Estimates, from a fitted model

For each compound: ML-estimated formation enthalpy [eV/atom]; ML-estimated bulk modulus [gigapascals]
Sc2Mo3O12 (scandium molybdate) is -2.6 26.8
BrFe is -0.57 22.1
DyHSe is -1.6 89
GePtS3 is -0.47 30.3
AlH4Rb is -0.29 10.1
Br5Cs5I6SnZn is -1.4 10.4
Ho3Mn6Ru3Ti5 is -0.33 118
Ca2GeS4 is -1.6 44.4
FeSe3Tb (Pnma, no. 62) is -1.2 67
Br6F6 (P21/c, no. 14) is -0.58 9.8
ErNi2Sn is -0.58 119
Sb2P3 is -0.03 38.8
Sc0.75Y0.25N0.56 is -1.6 125
AlCl7DyRb is -2.3 14.0
AlF15Mg2Pb2 is -2.9 24.6
Br2H2MgO is -1.5 20.9